These calculated values have been blurred a little, so none is exact

monoclinic ZrO2, N on O's site next to Sc on Zr's site by approximate HSE06 (remark: N_O–Sc_Zr(+4) may not be converged; the host may rearrange around Sc_Zr(+1)) => binding energy (positive if they attract) (Fermi level at the host's own trapped hole's level) 0.76 eV
zincite (ZnO), 1NN complex of an empty Zn lattice site with the Si-on-Zn substitution by approximate HSE06 => binding energy (positive if they attract) (Si_Zn(+2) + v_Zn(0) → Si_Zn–v_Zn(+2)) 1.2 eV
α-Al2O3, Ca at an Al site paired with Ca at an Al site by approximate HSE06 (remark: the host may rearrange around Ca_Al–Ca_Al(+2)) => binding energy (attraction positive) for Ca_Al(+1) + Ca_Al(+1) → Ca_Al–Ca_Al(+2) 0.63 eV
4H-SiC, extra, interstitial H atom paired with an extra, interstitial N atom by approximate HSE06 (remark: N_i can rearrange into a lower defect) => binding energy of the pair in charge state +1 1.61 eV
HfO2 (Pca21), Y_Hf-Y_Hf pair by approximate HSE06 (remark: the host may rearrange around Y_Hf–Y_Hf(+2); the host may rearrange around Y_Hf(+1)) => reaction energy gain for Y_Hf(+1) + Y_Hf(+1) → Y_Hf–Y_Hf(+2) 0.45 eV
hexagonal La2O3 (P-3m1), Hf on the La site paired with a Hf_La substitution by approximate HSE06 => complex binding energy with E_F at mid-gap 0.16 eV
wurtzite GaN, Mg occupying one Ga site immediately neighbouring an extra Be atom between lattice sites by approximate HSE06 => binding energy at E_F = the conduction band's bottom 1.37 eV
MgO (Fm-3m), N_O-Ti_Mg complex by approximate HSE06 => binding energy (positive if they attract) (N_O(-1) + Ti_Mg(+1) → N_O–Ti_Mg(0)) 1.52 eV
tetragonal SrTiO3, Nb on Ti's site next to a vacancy of Ti by approximate HSE06 (remark: sensitive to the host's soft mode; the perfect host can distort, which the reference lacks; Nb_Ti–v_Ti can rearrange into a lower defect; v_Ti can rearrange into a lower defect) => binding energy (positive if they attract) (Fermi level at the conduction band's bottom) -0.04 eV
cubic Y2O3 (Ia-3), hafnium replacing an yttrium atom next to silicon substituting for yttrium by approximate HSE06 => neutral-state association energy 1.69 eV
diamond cubic Si (Fd-3m), complex of a gold atom occupying a silicon site and a hydrogen atom at an interstitial site by approximate HSE06 => binding energy of the complex formed via Au_Si(0) + H_i(+1) → Au_Si–H_i(+1) 0.93 eV
h-BN, C_N-C_N complex by approximate HSE06 => neutral complex dissociation energy -0.77 eV